Task: estimate the ML-r2SCAN result for GaAuCa in No. 47.
Answer: predicted energy gap 0.00 eV

Task: estimate the ML-r2SCAN+rVV10 result for Fe2CuGeC2O4F12 in No. 15.
Answer: predicted energy gap 1.58 eV

Task: estimate the ML-r2SCAN result for Mg5Si3 in No. 140.
Answer: predicted energy gap 0.00 eV

Task: estimate the ML-r2SCAN result for Ho5PbTe5 in No. 12 (remark: 4f levels left out).
Answer: predicted energy gap 0.00 eV